Approximate values from a learned model for known or invented materials (not first-principles results):

| Crystal | Space group | Functional | Remark | Result |
|---|---|---|---|---|
| amorphous SiO2/HfO2 gate stack with 75% Zr–25% Ce oxide dipole layer | - | ML-r²SCAN | a learned potential made the glass; this method failed a lab check; the HfO2 is largely crystalline | ΔVT -0.294 V |
| monoclinic Cd2Si2As3N | C2 | ML-r²SCAN | - | incompressibility 81 GPa |
| junction between InAs1−xPx (x = 0.0625) and ZnS1−xSex (x = 0.5), coherently strained to (001)-oriented ZnS0.75Te0.25 | - | ML-HSE06+SOC | this method failed a lab check | band offset VBM(InAs0.9375P0.0625) − VBM(ZnS0.5Se0.5) 1.50 eV |
| Ba2ZrO4 | I4/mmm | ML-r2SCAN+rVV10 | - | ΔEf -3.44 eV per atom |